According to ML-r2SCAN+U, a (1̄21)-oriented Cs₆Cu₁₀SiW₇O₂₄ surface (P1̄, no. 2) has an ionization potential of 3.33 eV.